These calculated values have been blurred a little, so none is exact

At the approximate HSE06 level, the boron–carbon complex (BSi–CSi) in 4H-carborundum (space group P6_3mc, #186) shows an ε(0/−) − Ev of 0.1 eV.
According to approximate HSE06, the carbon–hydrogen complex (C_O–H_i) in ferroelectric orthorhombic hafnium(IV) oxide (remark: C_O–H_i(+5) may not be converged) has an ε(5+/3+) − Ev of 1.94 eV.
According to approximate HSE06, the calcium–calcium complex (CaAl–CaAl) in α-aluminum(III) oxide has a binding energy of the complex (Ca_Al[−] + Ca_Al[0] -> (Ca_Al-Ca_Al)[−], energy released on pairing) of 0.52 eV.
According to approximate HSE06, the carbon–carbon complex (CO–CO) in bixbyite diindium trioxide (space group Ia-3, #206) (remark: a level of C_O–C_O may be missing) has an ε(4+/2+) − Ev of 1.77 eV.
According to approximate HSE06, C on O's site next to Ta on Zr's site in monoclinic ZrO2 (space group P21/c) has a binding energy of the complex (C_O[2−] + Ta_Zr[+] -> (C_O-Ta_Zr)[−], energy released on pairing) of 1.06 eV.
At the approximate HSE06 level, the calcium–silicon complex (CaGa–SiGa) in wurtzite gallium mononitride (space group P6_3mc, #186) shows a binding energy of the complex (EF at the CBM, energy released on pairing) of 1.03 eV.
At the approximate HSE06 level, Si on As's site next to interstitial Li in zinc-blende GaAs (space group F-43m) shows a binding energy of the complex (neutral pair from neutral constituents, energy released on pairing) of 2.04 eV.
According to approximate HSE06, a germanium substitutional on yttrium (GeY) in cubic yttrium sesquioxide (space group Ia-3, #206) (remark: some electrons of Ge_Y(-2) may be the host's own; some electrons of Ge_Y(-3) may be the host's own) has an Ec − ε(2−/3−) of 0.43 eV.
At the approximate HSE06 level, the carbon–magnesium complex (CN–MgB) in cubic boron nitride (space group F-43m, #216) shows a binding energy of the complex (C_N[0] + Mg_B[−] -> (C_N-Mg_B)[−], energy released on pairing) of 0.95 eV.
According to approximate HSE06, the boron–magnesium complex (BSi–MgSi) in beta-trisilicon tetranitride has a binding energy of the complex (B_Si[−] + Mg_Si[2−] -> (B_Si-Mg_Si)[3−], energy released on pairing) of -0.88 eV.
At the approximate HSE06 level, the boron–vacancy complex (BSi–VSi) in diamond cubic elemental silicon (space group Fd-3m, #227) shows a binding energy of the complex (EF at midgap, energy released on pairing) of 0.05 eV.
According to approximate r2SCAN, Br migration by the interstitial mechanism in TiO2 (space group P42/mnm) (rutile, charge -1) (remark: In r2SCAN another form that isn't compact lies up to 0.2 eV below the one that the barrier counts from; The lowest form's or the saddle's largest moves, in the smaller cell and then in HSE06, add up to over 0.8 Å, so HSE06's value is less sure) has an energy barrier for three-dimensional migration of 1.36 eV.
At the approximate HSE06 level, Ga on Si's site next to interstitial Li in α-quartz SiO2 (space group P3221) (remark: Ga_Si–Li_i can rearrange into a lower defect) shows a binding energy of the complex (neutral pair from neutral constituents, energy released on pairing) of 7.45 eV.